rhombohedral Ba3Tl5In6Se3Br11 (R-3m, rhombohedral) by ML-r2SCAN+rVV10 -> electron effective mass 0.44 electron masses